Surrogate-model predictions

Formula  Theory  Remark  Work of separation [J/m²]
R-3m KErS2(0001) on P-6m2 InSe(0001)  ML-predicted r2SCAN+rVV10  -  0.24
P6_3/mmc Ru (10-11)/P6/mmm Li3N (10-10) interface  ML-predicted r2SCAN+rVV10  this method failed a lab check: work of separation  1.97
Fm-3m Co (110)/P-3m1 Ac2O3 (01-11) interface  ML-predicted r2SCAN+rVV10  this method failed a lab check: work of separation  1.43
P6_3mc GaN (11-20)/Pnma Ca2GeO4 (100) interface  ML-predicted r2SCAN+rVV10  -  1.21
P6_3/mcm Hf5Si3 (0001)/Pm-3m CoGa (111) interface  ML-predicted r2SCAN+rVV10  -  4.54
Pm-3n Nb3Pt(110) on F-43m TmNiSb(110)  ML-predicted r2SCAN+rVV10  this method failed a lab check: work of separation  3.17
Sc (0001) on a PdSi (111) (MnP type) substrate  ML-predicted r2SCAN+rVV10  this method has passed no lab check, and failed one on pairs that react  3.58
Sn (100) on a TiO2 (100) (rutile structure) substrate  ML-predicted r2SCAN+rVV10  this method failed a lab check: a work of adhesion's change between two substrates  0.48
P6/mmm TaB2 (0001)/I4_1/amd Mo2N (100) interface  ML-predicted r2SCAN+rVV10  -  4.75
Pm-3m CoGa(110) on Immm Sr2PdO3(001)  ML-predicted r2SCAN+rVV10  this method failed a lab check: work of separation  0.9
Pm-3m NbRh3 (100)/Fm-3m Co (110) interface  ML-predicted r2SCAN+rVV10  -  4.57
R-3m RbDyO2 (10-14)/R-3m BaGeF6 (10-10) interface  ML-predicted r2SCAN+rVV10  -  0.69
Fm-3m Co2FeAl(110) on Pa-3 MgTe2(110)  ML-predicted r2SCAN+rVV10  this method failed a lab check: work of separation  1.99
I4/mmm SrGa4 (101)/P4_2/mnm MnO2 (100) interface  ML-predicted r2SCAN+rVV10  this method failed a lab check: work of separation  2.08
Pmmn RuB2 (001)/Cmcm SrSn (010) interface  ML-predicted r2SCAN+rVV10  -  2.48
Cmcm SrSn (010)/I4/mcm W5Si3 (110) interface  ML-predicted r2SCAN+rVV10  -  1.4
Ni (001) on a CeO2 (110) (fluorite type) substrate  ML-predicted r2SCAN+rVV10  this method failed a lab check: a work of adhesion's change between two substrates  1.93
Pa-3 CuS2 (100)/Pca2_1 ZrO2 (100) interface  ML-predicted r2SCAN+rVV10  this method failed a lab check: work of separation  0.41
Fm-3m Ca (100)/P-3m1 MgO2H2 (0001) interface  ML-predicted r2SCAN+rVV10  this method failed a lab check: work of separation  0.41
Fm-3m Ag (110)/Pnma TcP3 (100) interface  ML-predicted r2SCAN+rVV10  this method failed a lab check: work of separation  1.62
Im-3m Fe (111)/P6_3/mmc Ta2AlC (0001) interface  ML-predicted r2SCAN+rVV10  -  4.59
Pnnm InS (100)/F-43m NdPdBi (110) interface  ML-predicted r2SCAN+rVV10  -  0.91
P-6m2 MoP (10-10)/P-42_1c Pd4Se (001) interface  ML-predicted r2SCAN+rVV10  -  3.49
P6_3/mmc Er (10-10)/I4_1/amd WB (001) interface  ML-predicted r2SCAN+rVV10  -  3.77